Properties predicted by machine learning for materials that may not exist (not simulated directly)

With ML-DFT-HSE06, we obtain for triclinic CaCeCu₂F₈ [P1̄] a predicted band gap of 0.11 eV.